Rough figures, taken from calculations and perturbed at random

With approximate r2SCAN, we obtain for interstitial N diffusion in TiO2 (P42/mnm) (rutile, charge +3) a hopping barrier for long-range diffusion (in all three dimensions) of 1.32 eV.

Calculations on Ti_Y + V_Y complex carrying total charge -2 in Y2O3 (Ia-3) (bixbyite) with approximate HSE06 yield a diffusion barrier (in all three dimensions) of 2.98 eV.

With approximate r2SCAN, we obtain for N on interstitial sites [-3] in rhombohedral LiTaO3 a migration barrier (in all three dimensions) of 1.55 eV.

With approximate HSE06, we obtain for interstitially diffusing Pd in charge state 0 in β-Ga2O3 a rate-limiting migration barrier (along [0 1 0]) of 0.22 eV.

Calculations on In_int [+1] in GeO2 (α-quartz) with approximate r2SCAN (remark: The lowest form's or the saddle's largest moves, in the smaller cell and then in HSE06, add up to over 0.8 Å, so HSE06's value is less sure) yield an activation energy for migration (along [0 0 1]) of 0.14 eV.

Calculations on Ga_int with charge +1 in Si (diamond-cubic) with approximate r2SCAN yield a migration enthalpy (in all three dimensions) of 1.46 eV.

With approximate r2SCAN, we obtain for the Nb_Ni–V_Ni complex in orthorhombic NiSi a migration energy (along [0 1 0]) of 1.79 eV.

With approximate r2SCAN, we obtain for vacancy-mediated Ti_Zn (V_Zn partner) carrying total charge 0 in zinc-blende ZnTe a migration enthalpy (in all three dimensions) of 1.2 eV.